# Neural-network predictions for materials that may not exist

We ran ML-r²SCAN on Y3LaO6 (R-3) (at 300 K) and found that its isotopically pure lattice thermal conductivity is 7.4 W/(m K). We ran ML-r²SCAN on the calcium magnesium indium oxide CaMgIn2O5 (Pbam) and found that its static dielectric constant is 16.7. When the rubidium sodium molybdenum fluoride Rb2NaMoF6 (Fm-3m) is calculated with ML-r2SCAN+U and HSE06, the electronic permittivity is 2.16. We ran ML-r2SCAN with HSE06 band edges on interstitial Se in Al5In10P9Se6S3 (Pmm2) (under the most favorable growth conditions for the defect) (remark: further charges may be stable) and found that its formation energy with Fermi level in mid gap is 1.63 eV. When Si(100)/Mg3NF3(100) is calculated with ML-r2SCAN+rVV10 with HSE06 band edges, the valence offset (film less substrate) is 3.10 eV. When the Al0.375Ga0.625As–Al0.875Ga0.125As0.8125Sb0.1875 heterointerface, strained to GaAs (001) is calculated with ML-HSE06 + SOC (remark: this method failed a lab check), the hole barrier from the first layer into the second is -0.08 eV. We ran ML-r²SCAN on MnCoSi on a SiGe(110) substrate and found that its interface energy is 2.49 J/m². When AlHSiO4 (P2/m) is calculated with ML-r²SCAN, the electronic permittivity is 2.96. When the Al(Ca) alloy at 800 K is calculated with ML-r²SCAN, the free energy of segregation to grain boundaries is -1.06 eV. When In0.625Ga0.375As/Al0.8125Ga0.1875As0.875Sb0.125 on GaAs(001) is calculated with ML-HSE06 + SOC (remark: this method failed a lab check), the hole barrier from the first layer into the second is 0.41 eV. When intermetallic Cr2RuPt9 (P4/mmm) is calculated with ML-r²SCAN, the formation energy is -0.22 eV/atom. When ordered Mg0.2Hg0.8Se(110) surface (I-4) is calculated with ML-r2SCAN+rVV10, the surface energy is 0.35 J/m2. We ran ML-r2SCAN+U on Cu3Mn4O12 (Im-3) and found that its estimated band gap is 0.00 eV. We ran ML-r2SCAN+rVV10 on amorphous Sn61Ge39 oxide (remark: a learned potential made the glass) and found that its density is 5.66 g/cm³. We ran ML-r²SCAN on amorphous Ga64Sr16Al12Y8 oxide (remark: a learned potential made the glass) and found that its formation energy is -2.61 eV/atom. We ran ML-r2SCANh on Mn2ZnSiSeS3 (Cm) and found that its static dielectric constant is 8.6. When the hafnium platinum oxide HfPt2O6 (P21) is calculated with ML-r²SCAN, the mean lattice thermal conductivity with one isotope of each element at 300 K by the Boltzmann equation in r2SCAN is 25.3 W/(m K). We ran ML-r²SCAN on intermetallic YSc9Zr2(101) surface (P4/mmm) and found that its surface energy is 1.30 J/m2. We ran ML-r2SCAN+rVV10 with HSE06 band edges on Fm-3m ZrO2(111) on Pnma SrZnO2(101) and found that its valence offset (film less substrate) is -1.23 eV. We ran ML-HSE06 on the barium hafnium sulfide Ba2Hf3S8 (C2/m) and found that its electronic permittivity is 5.31. When WS2(0001)/ThO2(111) is calculated with ML-r2SCAN+rVV10 with HSE06 band edges, the valence offset (film less substrate) is 1.48 eV. When the (110) surface of Mg2NiPdGe2 (Ibam) is calculated with ML-r²SCAN, the work function is 3.93 eV. When NaCl(100)/FeAs2(101) is calculated with ML-r2SCAN+rVV10 with HSE06 band edges, the valence offset (film less substrate) is -3.07 eV. When Fm-3m ThN(111) on P-6m2 NbN(10-10) is calculated with ML-r2SCAN+rVV10 (remark: this method failed a lab check), the work of separation is 3.65 J/m². We ran ML-r2SCAN+rVV10 on C13H14F3NO3 (P21) and found that its electron effective mass is 8.0 m_e. We ran ML-r²SCAN on the sodium rhodium lead oxide NaRhPbO4 (Imma) and found that its estimated band gap is 0.76 eV. We ran ML-GW (G0W0@r2SCAN) on Co5B2O2 (P4/mmm) and found that its estimated band gap is 0.13 eV. We ran ML-r²SCAN on Pt5Ga3 on a ZnO(10-10) substrate and found that its interface energy is 0.85 J/m². We ran ML-r2SCAN+rVV10 on AlTaO4(010) deposited on cubic C(111), fit 3 (remark: this method failed a lab check) and found that its work of separation is 2.60 J/m². When a Pt(111) coating on Ni2Si(210) (Co2Si type) is calculated with ML-r2SCAN+rVV10 (remark: this method failed a lab check), the work of separation is 4.15 J/m². When a film of a-Zr0.8Ga0.2O1.9 on 4H-SiC is calculated with ML-r2SCAN with hybrid band edges (remark: a learned potential made the glass; this method failed a lab check), the electron barrier is 0.42 eV. When ScZn2SnPd14Pt14 (P4/mmm) is calculated with ML-r²SCAN, the shear modulus is 64 GPa.